Surrogate-model predictions for known or invented materials.

When SiNi4Sn2Rh4 [No. 156] is calculated with ML-DFT-r2SCAN, the mean linear CTE at 300 K is 11.7 10⁻⁶/K.
We ran ML-DFT-r2SCAN on Sm3BO3N2 [No. 62] (at 300 K) and found that its isotopically pure κph is 3.7 W/m-K.
When NbNi3 on Ga2AsP (110) is calculated with ML-r²SCAN with HSE06 band edges (remark: this method failed a lab check), the electron barrier height is 1.02 eV.
When Y6Si3Ag2Sb6S15 [No. 99] is calculated with ML-DFT-HSE06, the predicted band gap is 0.11 eV.
We ran ML-DFT-r2SCAN on PdCu2Be6 [I41/amd] and found that its intrinsic resistivity at 300 K is 8.6 μΩ cm.
When the (120) surface of Cu12Te3W2Au2Se15 [Pmn21] is calculated with ML-r²SCAN+rVV10, the surface energy γ is 0.38 J/m^2.
When a-B0.1C0.9 (ρ = 2.433 g/cm³) is calculated with ML-r²SCAN+rVV10 (remark: a learned potential made the glass), the elastic modulus (E) is 336 GPa.
When a-Te64Si18As10S8 is calculated with ML-r²SCAN with HSE06's shift (remark: a learned potential made the glass; this method failed a lab check), the predicted optical band gap (Tauc) is 0.84 eV.
We ran ML-PBE0 on the cesium rubidium gallium oxide CsRb2GaO3 [No. 12] (remark: without LO-TO splitting) and found that its ω_max(Γ) is 665 cm^-1.
We ran ML-r²SCAN+rVV10 with HSE06 band edges on F-43m YPtSb(110) on Fm-3m RbBr(100) and found that its valence band discontinuity ΔEv (positive if higher in YPtSb) is 4.61 eV.
When amorphous Ge39In4Se19Te38 is calculated with ML-r²SCAN+rVV10 (remark: a learned potential made the glass), the energy of formation is -0.05 eV/atom.
We ran an ML model of the study of a defect (r²SCAN, against HSE06's band edges) on interstitial Co in SrCa3O4 [Pm-3m] (remark: further charges may be stable) and found that its mid-gap defect formation energy in the most favourable chemical-potential limit is 4.41 eV.
We ran ML-DFT-r2SCAN on the lanthanum aluminum germanide La3Al2Ge4 [No. 35] and found that its predicted band gap is 0.00 eV.
We ran ML-DFT-r2SCAN on the SbVP (101) surface [No. 62] and found that its E_vac − EF is 4.67 eV.
We ran ML-r²SCAN+rVV10 on the hexagonal MoS2 (0001)/CuBS2 (101) interface, coincidence cell 3 (remark: this method failed a lab check) and found that its interfacial work of separation is 0.45 J/m^2.
We ran ML-DFT-HSE06 on the K4GeSe4 (001) surface [No. 4] (from the bulk band edges) and found that its valence band maximum below the vacuum level is 4.37 eV.
When ruthenium containing dissolved lanthanum at 900 kelvin is calculated with ML-DFT-r2SCAN, the ΔG_seg (bulk → GB) is -1.58 eV.
We ran ML-r²SCAN, quasi-harmonic to first order on the nickel vanadium telluride NiVTe2 [No. 164] and found that its αV/3 at 300 K (r2SCAN) is 15.3 10⁻⁶/K.
We ran ML-DFT-HSE06 on ordered AlSb0.25As0.1875P0.5625 [No. 215] and found that its predicted band gap is 1.43 eV.
When a-HfO2-ZrO2-Al2O3-Lu2O3 (28.9 mol% ZrO2, 11 mol% Al2O3 and 4.6 mol% Lu2O3, balance HfO2) is calculated with ML-DFT-r2SCAN (remark: a learned potential made the glass), the static dielectric constant is 18.1.
We ran ML-r²SCAN+rVV10 on CH4B5Cl [No. 9] and found that its predicted band gap is 4.34 eV.
We ran ML-r²SCAN+rVV10 on monolayer α-In2Se3 (tetrahedral In down) on NiSi2(110) and found that its rigid work of separation is 0.33 J/m^2.
When the (041) surface of CaZr2Cd3 [Cmcm] is calculated with ML-DFT-PBEsol, the E_vac − EF is 3.51 eV.
When the MgS (100)/Se (10-10) interface is calculated with ML-r²SCAN+rVV10 (remark: this method failed a lab check), the interfacial work of separation is 0.30 J/m^2.